Calculated results with some random noise added

monoclinic HfO2, Y on Hf's site next to interstitial F; approximate HSE06 (remark: Y_Hf–F_i(+1) can rearrange into a lower defect; Y_Hf–F_i(+1) is lower with its parts further apart; the host may rearrange around Y_Hf–F_i(+1); a lower state of Y_Hf–F_i(+1) may be missing; Y_Hf–F_i can rearrange into a lower defect; F_i(+1) can rearrange into a lower defect; F_i can rearrange into a lower defect); energy lowering upon pairing, Y_Hf(0) + F_i(+1) → Y_Hf–F_i(+1) 1.16 eV